Approximate values from a learned model for real and hypothetical materials

According to ML-r²SCAN, Mn13Si3 in P4mm, tetragonal has an estimated band gap of 0.00 eV.